Estimates, from a fitted model

Actually the ML-estimated room-temperature thermal conductivity of ErPBr6 is 0.0394 W/(cm K).
Actually the ML-estimated room-temperature thermal conductivity of LiY0.85Lu0.15F4 is 0.0436 W/(cm K).
Actually the ML-estimated room-temperature thermal conductivity of K2BeSi2O6 is 0.0322 W/(cm K).
Actually the ML-estimated room-temperature thermal conductivity of Rb0.92Cs0.08GdMo2O8 is 0.0117 W/(cm K).
Actually the ML-estimated room-temperature thermal conductivity of CeAsSe2S is 0.0094 W/(cm K).
Actually the ML-estimated room-temperature thermal conductivity of NaPb2Cl5 is 0.00452 W/(cm K).
Actually the ML-estimated room-temperature thermal conductivity of Ca0.8Eu0.2Co1.91As2 is 0.108 W/(cm K).
Actually the ML-estimated room-temperature thermal conductivity of TlNdPtO3 is 0.0214 W/(cm K).
Actually the ML-estimated room-temperature thermal conductivity of Cs2HgS2(H2O)2 is 0.00367 W/(cm K).
Actually the ML-estimated room-temperature thermal conductivity of ZnSnP0.7As1.3 is 0.0321 W/(cm K).
Actually the ML-estimated room-temperature thermal conductivity of Sr2MnTe3 is 0.0153 W/(cm K).